Within ML-r²SCAN, ZrCoIr (space group Imma) is found to have an interband ε2 (2 eV) of 30.8. Within ML-r²SCAN, Al2Au7IrMg9Sn3Ti2 (space group C2/m, no. 12) is found to have an interband ε2 (2 eV) of 21.5.